# Machine-learning estimates for materials that may not exist (not calculations)

interface between Re3Pt and amorphous HfSiO4 by ML-r²SCAN (remark: a learned potential made the glass) -> unrelaxed work of separation 1.15 J/m2
interface between crystalline MoZr and amorphous ZrO2 by ML-r²SCAN (remark: a learned potential made the glass) -> unrelaxed work of separation 3.94 J/m2
interface between BiSi3 and amorphous HfO2 by ML-r²SCAN (remark: a learned potential made the glass) -> unrelaxed work of separation 1.09 J/m2
interface between crystalline WAlC2 and amorphous HfSiO4, with 2 O/nm² at the interface by ML-r²SCAN (remark: a learned potential made the glass) -> unrelaxed work of separation 1.88 J/m2